Machine-learning estimates, not calculations

formula; system; functional; remark; result
alpha-quartz silicon(IV) oxide; interstitial vanadium complexed with a Lu substitutional on Si; ML-predicted HSE; shallow levels aren't counted; ε(+2/+1) − E_v 0.48 eV
sapphire (aluminium oxide); Zr substitutional on Al complexed with a Mo substitutional on Al; ML-predicted HSE; shallow levels aren't counted; ε(+3/+2) − E_v 2.14 eV
monoclinic hafnium dioxide; interstitial vanadium complexed with interstitial Cu; ML-HSE; shallow levels aren't counted; ε(+2/+1) − E_v 3.76 eV
4H-carborundum; interstitial Cu complexed with a H substitutional on C; ML-predicted HSE; shallow levels aren't counted; ε(-1/-2) − E_v 3.1 eV